Machine-learning estimates, not calculations

formula	method	remark	result
P63/mmc Pm(0001) on Pnnm CuSe2(101)	ML-r2SCAN+rVV10	-	work per unit area to separate the interface into two free surfaces 3.5 J/m^2
cubic PaIr3(100)/tetragonal Hf2Si(211) interface	ML-r2SCAN+rVV10	-	work per unit area to separate the interface into two free surfaces 5.5 J/m^2
I4mm BaSrTi2O6(100) [perovskite (110)] on Cmce BaSiN2(010)	ML-r2SCAN+rVV10	-	work per unit area to separate the interface into two free surfaces 0.8 J/m^2
rhombohedral Bi(0001)/tetragonal CoSn2(110) interface	ML-r2SCAN+rVV10	-	work per unit area to separate the interface into two free surfaces 0.8 J/m^2
cubic ThTe(110)/monoclinic NbAs2(10-1) interface	ML-r2SCAN+rVV10	-	work per unit area to separate the interface into two free surfaces 1.8 J/m^2
Tl(0001) on an YVO4(110) substrate	ML-r2SCAN+rVV10	this method failed a lab check: a work of adhesion's change between two substrates	reversible work per unit area to separate the interface into two free surfaces 0.5 J/m^2
tetragonal Hf3Te2(001)/cubic NaF(100) interface	ML-r2SCAN+rVV10	this method failed a lab check: work of separation	work per unit area to separate the interface into two free surfaces 0.2 J/m^2
cubic TiTc(111)/cubic NiAl(110) interface	ML-r2SCAN+rVV10	-	work per unit area to separate the interface into two free surfaces 3.6 J/m^2
Pm-3m CsCl(110) on Pn-3m Ag2O(110)	ML-r2SCAN+rVV10	-	work per unit area to separate the interface into two free surfaces 0.7 J/m^2
hexagonal WN(10-10)/monoclinic As2Te3(001) interface	ML-r2SCAN+rVV10	this method failed a lab check: work of separation	work per unit area to separate the interface into two free surfaces 0.5 J/m^2
orthorhombic Sb2Se3(101)/cubic NaCl(110) interface	ML-r2SCAN+rVV10	-	work per unit area to separate the interface into two free surfaces 0.2 J/m^2
rhombohedral PdCoO2(0001)/orthorhombic LaRh(111) interface	ML-r2SCAN+rVV10	-	work per unit area to separate the interface into two free surfaces 4.2 J/m^2
cubic ZnFe2O4(110)/orthorhombic RbO(001) interface	ML-r2SCAN+rVV10	-	work per unit area to separate the interface into two free surfaces 0.8 J/m^2
cubic V(110)/hexagonal Ti2AlN(0001) interface	ML-r2SCAN+rVV10	-	work per unit area to separate the interface into two free surfaces 4.9 J/m^2
Pm-3m AuZn(110) on P63/mmc LiO(10-12)	ML-r2SCAN+rVV10	this method failed a lab check: work of separation	work per unit area to separate the interface into two free surfaces 2.4 J/m^2
I41md NbP(001) on Fm-3m Rb2TeCl6(100)	ML-r2SCAN+rVV10	this method failed a lab check: work of separation	work per unit area to separate the interface into two free surfaces 0.7 J/m^2
tetragonal Sr2Nb5O9(001)/cubic ThSe(100) interface	ML-r2SCAN+rVV10	-	work per unit area to separate the interface into two free surfaces 2.1 J/m^2
CoAl(110) on a Pd-terminated PdCoO2(0001) substrate	ML-r2SCAN+rVV10	this method has passed no lab check, and failed one on pairs that react	reversible work per unit area to separate the interface into two free surfaces 5 J/m^2
R-3c MgCO3(10-14) on I4/mcm BaTe2(100)	ML-r2SCAN+rVV10	-	work per unit area to separate the interface into two free surfaces 0.4 J/m^2
rhombohedral Ni3S2(21-31)/tetragonal BaTe3(101) interface	ML-r2SCAN+rVV10	this method failed a lab check: work of separation	work per unit area to separate the interface into two free surfaces 0.7 J/m^2
CuAu(101) on a ZnF2(100) substrate	ML-r2SCAN+rVV10	this method has passed no lab check, and failed one on pairs that react	reversible work per unit area to separate the interface into two free surfaces 0.4 J/m^2
P63/mmc MoTe2(0001) on Pmmm KAuO2(001)	ML-r2SCAN+rVV10	-	work per unit area to separate the interface into two free surfaces 0.2 J/m^2
cubic YB6(110)/orthorhombic PrScO3(001) interface	ML-r2SCAN+rVV10	this method failed a lab check: work of separation	work per unit area to separate the interface into two free surfaces 2.2 J/m^2
Im-3m Na(100) on Cmcm ZrGe2(010)	ML-r2SCAN+rVV10	-	work per unit area to separate the interface into two free surfaces 1.4 J/m^2
Zr(0001) on a Cu2O(111) substrate	ML-r2SCAN+rVV10	this method failed a lab check: a work of adhesion's change between two substrates	reversible work per unit area to separate the interface into two free surfaces 4.5 J/m^2
cubic Ge(100)/tetragonal InGaP2(001) [zincblende (100)] interface	ML-r2SCAN+rVV10	-	work per unit area to separate the interface into two free surfaces 1.7 J/m^2
Fm-3m Pt(110) on Im-3m Fe(110)	ML-r2SCAN+rVV10	-	work per unit area to separate the interface into two free surfaces 5 J/m^2
cubic Ta(110)/hexagonal AlN(11-20) interface	ML-r2SCAN+rVV10	this method failed a lab check: work of separation	work per unit area to separate the interface into two free surfaces 2.6 J/m^2
cubic YN(100)/cubic LiBr(100) interface	ML-r2SCAN+rVV10	-	work per unit area to separate the interface into two free surfaces 0.4 J/m^2
cubic TbTe(100)/cubic Co2MnGa(110) interface	ML-r2SCAN+rVV10	-	work per unit area to separate the interface into two free surfaces 1.8 J/m^2
Pa-3 RuS2(100) on R-3m NaErS2(10-14)	ML-r2SCAN+rVV10	-	work per unit area to separate the interface into two free surfaces 0.9 J/m^2
tetragonal CuGaS2(101)/cubic BaSnO3(110) interface	ML-r2SCAN+rVV10	-	work per unit area to separate the interface into two free surfaces 1.4 J/m^2